At the ML-r²SCAN level, CoNi6Al (Fm-3m) shows an elastic constant (C12) of 174 GPa.

According to ML-r²SCAN, Mg3Ag2Zn2P4 (No. 164) has an elastic constant (C12) of 71 GPa.

According to ML-r²SCAN+rVV10, HgSnSbP (No. 9) has an elastic constant (C12) of 32 GPa.

At the ML-r²SCAN level, CdFe4Ir8 (No. 139) shows an elastic constant (C12) of 169 GPa.